Calculated results with some random noise added

According to approximate hybrid DFT (HSE06), N on O's site next to a vacancy of O in HfSiO4 (I41/amd) has an E_bind (energy cost of separating the pair) for neutral defects of 0.84 eV.

At the approximate hybrid DFT (HSE06) level, magnesium at the silicon position paired with phosphorus at the silicon position in beta-trisilicon tetranitride shows an E_bind (energy cost of separating the pair) for (Mg_Si-P_Si)× formed from Mg_Si′ + P_Si• of 0.52 eV.

At the approximate hybrid DFT (HSE06) level, calcium at the hafnium position paired with tungsten at the hafnium position in m-hafnium(IV) oxide (remark: the host may rearrange around Ca_Hf–W_Hf(+2); the host may rearrange around Ca_Hf(0)) shows an E_bind (energy cost of separating the pair) for (Ca_Hf-W_Hf)•• formed from Ca_Hf× + W_Hf•• of 0.4 eV.

At the approximate hybrid DFT (HSE06) level, Ge on In's site next to Ti on In's site in bixbyite In2O3 (Ia-3) shows an E_bind (energy cost of separating the pair) for neutral defects of -0.56 eV.

At the approximate hybrid DFT (HSE06) level, carbon at the oxygen position paired with hydrogen at an interstitial site in alpha-aluminum(III) oxide shows an E_bind (energy cost of separating the pair) for (C_O-Hᵢ)• formed from C_O× + Hᵢ• of 0.95 eV.

At the approximate hybrid DFT (HSE06) level, In on Ga's site next to a vacancy of Ga in β-Ga2O3 (C2/m) (remark: In_Ga–v_Ga(+1) can rearrange into a lower defect; In_Ga–v_Ga can rearrange into a lower defect; the host may rearrange around In_Ga–v_Ga(+1); v_Ga(+2) can rearrange into a lower defect; the host may rearrange around v_Ga(+2); v_Ga can rearrange into a lower defect) shows an E_bind (energy cost of separating the pair) for Fermi level at the host's own trapped hole's level of -1.42 eV.

According to approximate hybrid DFT (HSE06), F on C's site next to Ti on Si's site in 4H-SiC (P63mc) has an E_bind (energy cost of separating the pair) for (F_C-Ti_Si)′ formed from F_C× + Ti_Si′ of 2.26 eV.

According to approximate hybrid DFT (HSE06), Al on Zn's site next to Ga on Zn's site in wurtzite ZnO (P63mc) has an E_bind (energy cost of separating the pair) for Fermi level at the conduction band minimum of -0.49 eV.

At the approximate hybrid DFT (HSE06) level, silicon at the aluminum position paired with zirconium at the aluminum position in aluminium nitride (AlN) shows an E_bind (energy cost of separating the pair) for (Si_Al-Zr_Al)• formed from Si_Al• + Zr_Al× of 0.19 eV.

At the approximate hybrid DFT (HSE06) level, tin at the indium position paired with an indium monovacancy in indium gallium zinc oxide (InGaZnO₄) (P2/m, no. 10) (an ordered alloy) (remark: the host may rearrange around v_In(0)) shows an E_bind (energy cost of separating the pair) for neutral defects of 2.48 eV.

At the approximate hybrid DFT (HSE06) level, manganese at the gallium position paired with phosphorus at the nitrogen position in gallium mononitride (GaN) shows an E_bind (energy cost of separating the pair) for neutral defects of 0.71 eV.

At the approximate hybrid DFT (HSE06) level, a lattice vacancy paired with fluorine at an interstitial site in elemental silicon (Si) shows an E_bind (energy cost of separating the pair) for neutral defects of 2.8 eV.

At the approximate hybrid DFT (HSE06) level, P on In's site next to Zn on In's site in zinc-blende InP (F-43m) shows an E_bind (energy cost of separating the pair) for (P_In-Zn_In)′ formed from P_In× + Zn_In′ of 0.31 eV.

According to approximate hybrid DFT (HSE06), boron at the gallium position paired with silicon at the gallium position in gallium monoarsenide (GaAs) has an E_bind (energy cost of separating the pair) for (B_Ga-Si_Ga)• formed from B_Ga× + Si_Ga• of -0.11 eV.

According to approximate hybrid DFT (HSE06), W on Hf's site next to a vacancy of O in HfZrO4 (Pc) (an ordered alloy) has an E_bind (energy cost of separating the pair) for (W_Hf-V_O)•• formed from W_Hf× + V_O•• of 0.44 eV.

At the approximate hybrid DFT (HSE06) level, fluorine at the oxygen position paired with fluorine at the oxygen position in alpha-quartz silicon(IV) oxide (P3₂21, no. 154) shows an E_bind (energy cost of separating the pair) for (F_O-F_O)′′ formed from F_O′ + F_O′ of -1.05 eV.

According to approximate hybrid DFT (HSE06), arsenic at the silicon position paired with boron at the germanium position in zincblende Si₀.₅Ge₀.₅ (an ordered alloy) has an E_bind (energy cost of separating the pair) for neutral defects of 1.62 eV.

According to approximate hybrid DFT (HSE06), phosphorus at the germanium position paired with silicon at the germanium position in alpha-quartz germanium(IV) oxide (P3₁21, no. 152) has an E_bind (energy cost of separating the pair) for neutral defects of 0.03 eV.

At the approximate hybrid DFT (HSE06) level, sulfur at the phosphorus position paired with hydrogen at an interstitial site in gallium monophosphide (GaP) shows an E_bind (energy cost of separating the pair) for (S_P-Hᵢ)× formed from S_P• + Hᵢ′ of 0.78 eV.